{"formula": "Ho3 Nb2", "sg": "P-3m1", "xc": "ML-r2SCAN", "electrical resistivity at 300 K [μΩ·cm]": 98}
{"formula": "Cu1 Mn4 Pa1 S7 Te1", "sg": "P4_2/mmc", "xc": "ML-r2SCAN", "electrical resistivity at 300 K [μΩ·cm]": 98}
{"formula": "Ta3TiMo2C20", "sg": "Pm-3m", "xc": "ML-r2SCAN", "electrical resistivity at 300 K [μΩ·cm]": 50}
{"formula": "YCd", "sg": "Pm-3m", "xc": "ML-r2SCAN", "electrical resistivity at 300 K [μΩ·cm]": 26.2}
{"formula": "N1 Re1 Zr2", "sg": "P6_3/mmc", "xc": "ML-PBEsol", "electrical resistivity at 300 K [μΩ·cm]": 32.6}
{"formula": "C2 Ta1 Ti1", "sg": "R-3m", "xc": "ML-r2SCAN", "electrical resistivity at 300 K [μΩ·cm]": 15.5}
{"formula": "Cu3Nb", "sg": "P63/mmc", "xc": "ML-r2SCAN", "electrical resistivity at 300 K [μΩ·cm]": 28.7}
{"formula": "ZrW2", "sg": "Fd-3m", "xc": "ML-PBEsol + SOC", "electrical resistivity at 300 K [μΩ·cm]": 12.3}
{"formula": "TiTa2C3", "sg": "Immm", "xc": "ML-r2SCAN", "electrical resistivity at 300 K [μΩ·cm]": 16.6}
{"formula": "Hf1 Mn4 Sc4", "sg": "C2/m", "xc": "ML-r2SCAN", "electrical resistivity at 300 K [μΩ·cm]": 127}
{"formula": "Cu5 Mn1 Pd2", "sg": "I4/mmm", "xc": "ML-PBEsol", "electrical resistivity at 300 K [μΩ·cm]": 4.9}
{"formula": "Au1 Rh3 Y2", "sg": "R-3m", "xc": "ML-PBEsol", "electrical resistivity at 300 K [μΩ·cm]": 33.1}